Wherever a method is named below, the value is a machine-learned estimate of what it would give, not a calculation or measurement. Some random noise has been added.

Property: Eb (neutral defects, energy released on pairing); system: Bi on Ge's site next to interstitial Nb in rutile GeO2 (P42/mnm); ML-predicted HSE06 value: 0.7 eV.
System: substitutional Mg on the Si site at the boundary between Si(001) and a film of NbPtSi (remark: an idealized interface); functional: ML-predicted r²SCAN; interfacial segregation energy (energy at the preferred interface site, taking the semiconductor interior as zero): about -3.2 eV.
For the segregation energy per atom (most stable interface position minus a position inside the semiconductor) for the Ti interstitial at the buried interface of GdSi (FeB type)-covered Ge(110) (remark: an idealized interface), the ML-predicted r²SCAN value is -3.4 eV.
ML-predicted r2SCAN+rVV10 | an overlayer of In(101) on N-terminated tungsten carbide-type TaN(0001) with 1.0e15 atoms/cm² of Al at the buried interface (remark: this method has passed no lab check, and failed one on pairs that react) | separation energy per unit area (after relaxation, impurity kept on the side that minimizes the energy) | 2.2 J m⁻²
Our ML-predicted r²SCAN estimate of the relaxed work of separation (cost per unit area of detaching the film, with the impurity on the more favourable face) for an interface holding C at a dose of 9.5e14 cm^-2 between Mo(110) and LaOCl(001) (remark: not checked against measurements) is 0.02 J m⁻².
Question: For the N–Sn complex (N$_{\mathrm{i}}$–Sn$_{\mathrm{Zn}}$) in cubic zinc monoselenide, what is the association energy for neutral pair from neutral constituents (energy released on pairing) in ML-predicted HSE06? Answer: 2.67 eV.
The ML-predicted r²SCAN value of the work of separation after relaxation for Au(001)/SnO2(100) with an amount of S equivalent to 0.45 ML between film and substrate (remark: not checked against measurements) is 0.1 J m⁻².
Using ML-predicted r²SCAN, we find that the bulk-to-interface segregation energy for Sn on a host lattice site at the interface that Si(110) forms with Sc3In (remark: an idealized interface) is about -0.2 eV.
Evaluating the binding energy of the complex (positive if bound) for neutral defects for the platinum–palladium complex (Pt_{Si}–Pd_{i}) in zinc-blende SiGe (alloy with ordered site occupancy) with ML-predicted HSE06 gives 1.8 eV.
Method: ML-predicted r²SCAN; property: work of separation after relaxation; structure: the Cu(111)/RuO2(100) boundary decorated with 0.55 ML of F (remark: not checked against measurements); value: about 0.8 J m⁻².
Density functional theory with ML-predicted HSE06 puts the complex binding energy for neutral pair from neutral constituents (energy released on pairing) for As on the La site next to C on the O site in hexagonal lanthanum sesquioxide at 4.54 eV.
The predicted bulk-to-interface segregation energy for the Na_i defect at the interface that Ge(110) forms with Rh (remark: an idealized interface), using ML-predicted r²SCAN, is -1.2 eV.
With the ML-predicted r²SCAN functional, the interfacial segregation energy for S at an interstitial site at the junction of GdSi and SiGe(110) (remark: an idealized interface) works out to -6.5 eV.
For the work of separation (relaxed, with the impurity staying on whichever surface gives the lower energy) for Cd(0001) on Mo-terminated SrMoO3(001) with an amount of S equivalent to 0.58 ML trapped beneath the film (remark: this method has passed no lab check, and failed one on pairs that react), the ML-predicted r2SCAN+rVV10 value is about 1.23 J m⁻².
ML-predicted r2SCAN+rVV10 | TiN(001) bonded to ThO2(110) with 7.6 B atoms per square nanometre in between (remark: this method failed a lab check: a work of adhesion's change between two substrates) | relaxed work of separation (cost per unit area of detaching the film, with the impurity on the more favourable face) | about 1.0 J m⁻²
Evaluating the association energy (neutral pair from neutral constituents, energy cost of separating the pair) for the zirconium–aluminum complex (Zr_{Si}–Al_{Si}) in 3C-silicon carbide (F-43m) with ML-predicted HSE06 gives about 0.6 eV.
[ML-predicted r²SCAN] The interface segregation energy (lowest-energy interface site minus semiconductor bulk site) for a substitutional Se atom at the interface that Si(110) forms with Pd (remark: an idealized interface) is -2.02 eV.
